# Machine-learning estimates for possibly hypothetical materials (not calculations)

[ML-r²SCAN+rVV10] interface between Sn(100) and LaInO3(100) (orthorhombic perovskite type) (remark: this method failed a lab check): W_sep = 0.98 J m-2
[ML-LDA] MgCr6CuGe5 (space group P-4m2), (210) surface: surface formation energy = 1.85 J m-2
[ML-r²SCAN with HSE06 band edges] Si(110)/Ta5Sb4 interface (remark: this method failed a lab check): Schottky barrier Φ_n = 0.50 eV
[ML-r²SCAN+rVV10] Tl(10-10) on top of NaN3(01-12) (remark: this method failed a lab check): W_sep = 0.24 J m-2
[ML-HSE06] Ag2GeHgS4 (space group Pc, No. 7), cadmium at the silver position (Cd_Ag) (remark: further charges may be stable): (0/1−) charge transition level above the VBM = 1.71 eV
[ML-r²SCAN+rVV10] GaS6Y3 (space group Cmc2_1, No. 36), (131) surface plane: surface formation energy = 0.82 J m-2
[ML-r²SCAN and r²SCAN+rVV10] BiRbS3Sn (space group P2_1/m, No. 11): static dielectric constant κ = 27.9
[ML-r²SCAN+rVV10] C19Os5Sc15 (space group P2/m, No. 10), (011) surface plane: surface formation energy = 2.14 J m-2
[ML-r²SCAN+rVV10] Bi12Br12I3O13Ta (space group Fdd2, No. 43): average electron effective mass = 0.47 m₀
[ML-r²SCAN] CuHfRbS3 (space group Cmcm, No. 63), (010) surface plane: energy of adsorption of COOH (r²SCAN meta-GGA) = -0.13 eV
[ML-r²SCAN] AlCo6InNi6Y24 (space group P4/mmm, No. 123), (100) surface plane: vacuum work function = 3.06 eV
[ML-r²SCAN+rVV10] stack of two MnCoTe4 monolayers (remark: this method failed a lab check): work of separation W_sep = 0.512 J m-2
[ML-r²SCAN+rVV10] BaO2Rb2 (space group R-3m, No. 166): shear elastic modulus = 9.9 GPa
[ML-r²SCAN+rVV10] AcNaSe4Sr2 (space group P2/m, No. 10): average electron effective mass = 0.47 m₀
[ML-r²SCANh] O11PbTa2V2 (space group R-3m, No. 166) (remark: without LO-TO splitting): top zone-centre optical mode = 1052 1/cm
[ML-r²SCAN+rVV10 with HSE06 band edges] HfTe2(0001) on a MgO(100) substrate (remark: this method failed a lab check): Schottky barrier Φ_n = 5.03 eV